Estimated by a model fitted to DFT

surrogate r2SCAN+rVV10 gives Fd-3m LiGa(110) on R3m GeTe(11-20) (remark: this method failed a lab check: work of separation) a work of separation of 1 J/m².
surrogate r2SCAN+rVV10 gives Pnma SrNbO3(010) on P63/mmc Lu(10-10) a work of separation of 2.5 J/m².
surrogate r2SCAN+rVV10 gives PtS (101) (P42/mmc) with an Ag (110) (Fm-3m) overlayer (remark: this method failed a lab check: work of separation) a work of separation of 1.5 J/m².
surrogate r2SCAN+rVV10 predicts that Ce(111) on BaO(001) (rock salt structure) (remark: this method failed a lab check: a work of adhesion's change between two substrates) has a work of separation of 1.3 J/m².
surrogate r2SCAN+rVV10 gives Cu2SnS3 (010) (Cc) with a PtIn2 (111) (Fm-3m) overlayer (remark: this method failed a lab check: work of separation) a work of separation of 1.2 J/m².
surrogate r2SCAN+rVV10 gives TiTc (110) (Pm-3m) with a LaTe (100) (Fm-3m) overlayer a work of separation of 2.2 J/m².
surrogate r2SCAN+rVV10 predicts that Pm-3m PdCu3(110) on Fm-3m CaF2(110) (remark: this method failed a lab check: work of separation) has a work of separation of 1 J/m².
surrogate r2SCAN+rVV10 gives NbRuSb (100) (F-43m) with a Ca (100) (Fm-3m) overlayer (remark: this method failed a lab check: work of separation) a work of separation of 2 J/m².